Surrogate-model predictions

- cubic BAs (F-43m), nearest-neighbour configuration of a single Sr atom replacing B and one Si atom in place of a host B atom: ML-HSE06 (remark: shallow levels aren't counted) +1/0 ionization level above the VBM 0.55 eV
- 2H-MoS2 (P63/mmc), N_S-Ni_i complex: surrogate HSE06 (remark: shallow levels aren't counted) transition level above valence band (+1/0) 0.08 eV
- zinc-blende AlAs (F-43m), In_Al-N_i complex: surrogate HSE06 (remark: shallow levels aren't counted) 0/-1 charge-state transition energy above the VBM 0.92 eV
- wurtzite AlN (P63mc), Te substituting for N beside a Si atom occupying a N site: estimated HSE06 (remark: shallow levels aren't counted) transition level above valence band (0/-1) 5.48 eV
- wurtzite GaN, interstitial F and As at a site normally held by N on neighbouring sites: ML-HSE06 (remark: shallow levels aren't counted) transition level above valence band (+3/+2) 0.26 eV
- monoclinic HfO2, first-neighbour pair formed by interstitial Li and substitutional Mo on the Hf site: ML-predicted HSE06 (remark: shallow levels aren't counted) position of the +1/0 level above the VBM 4.18 eV
- HfZrO4 (Pc), Ti atom occupying a Zr site beside P substituting for Hf, an ordered alloy: ML-estimated HSE06 (remark: shallow levels aren't counted) energy of the -2/-4 transition above the valence band top 5.08 eV
- 4H-SiC (P63mc), P on C's site next to interstitial vanadium (V, which isn't a vacancy): estimated HSE06 hybrid DFT (remark: shallow levels aren't counted) transition level ε(+3/+2) measured from the VBM 0.89 eV
- MgO (Fm-3m), Mg_O substitution next to substitutional Zn on the Mg sublattice: estimated HSE06 (remark: shallow levels aren't counted) transition level above valence band (-1/-2) 5.17 eV
- zinc-blende ZnSe, N_Se-O_i pair: surrogate HSE06 (remark: shallow levels aren't counted) ε(0/-1) above the valence band maximum 0.71 eV
- quartz-type GeO2, one N atom in an interstitial position and Lu occupying one Ge site on neighbouring sites: estimated HSE06 (remark: shallow levels aren't counted) transition level above valence band (+1/0) 2.21 eV
- zircon, ZrSiO4, Ti on Si's site next to interstitial Be: ML-HSE06 (remark: shallow levels aren't counted) position of the +1/0 level above the VBM 4.84 eV
- orthorhombic Si2N2O, one Cd atom in place of a host Si atom with Be on the Si sublattice as its nearest neighbour: ML-estimated HSE06 (remark: shallow levels aren't counted) thermodynamic -2/-3 level above the valence band 2.75 eV
- germanium, substitutional arsenic on the germanium sublattice paired with substitutional tellurium on the germanium sublattice: surrogate HSE06 (remark: shallow levels aren't counted) ε(+2/+1) referenced to the valence band edge 0.21 eV
- quartz (SiO2) (P3221), substitutional Li on the Si site and the Nb_Si substitutional defect on neighbouring sites: ML-estimated HSE06 (remark: shallow levels aren't counted) transition level above valence band (+2/+1) 0.41 eV
- monoclinic ZrO2, Be on Zr's site next to Na on Zr's site: ML-predicted HSE06 (remark: shallow levels aren't counted) transition level above valence band (-1/-3) 1.71 eV